Compound	Space group	System	Functional	Remark	Result
Ti3Pd2	I4/mmm	(102) slab	ML-DFT-r2SCAN	-	vacuum work function 3.90 eV
Cu6Sn5(110) on a SnO(001) substrate	-	-	ML-r2SCAN+rVV10	this method failed a lab check	work of separation (WoS) 0.75 J m-2
Na4CdUO6	C2/m	(010) surface	ML-r2SCAN+U	-	surface energy per unit area 0.71 J m-2
Sr4SnSi3N8	P1	-	ML-DFT-r2SCAN	-	static εr 15.4